Estimated by a model fitted to DFT

Compound & Method & W$_{sep}$ [J/m2] \\
\hline
P6/mmm ThIr5(0001) on Fd-3m LaRu2(111) & surrogate r²SCAN+rVV10 & 4.61 \\
Pnma IrGe(001) on P-3m1 Ta2C(01-11) & surrogate r²SCAN+rVV10 & 3.63 \\
film of Pm$\bar{3}$m FeNi$_3$ (100) on Fm$\bar{3}$m gold (100) & surrogate r²SCAN+rVV10 & 3.42 \\
Cmcm TiSi2(010) on Fm-3m PmPo(100) & surrogate r²SCAN+rVV10 & 1.76 \\